# ML estimates for possibly hypothetical materials (not simulated directly)

ML-r2SCAN run on amorphous Y67Si28Ta5 oxynitride with 23% N (remark: a learned potential made the glass) finished: estimated gap with tail states = 3.34 eV
ML-HSE06 run on glassy Ga₀.₀₄As₀.₅₉S₀.₃₇ (remark: a learned potential made the glass) finished: estimated energy gap excluding band tails = 2.01 eV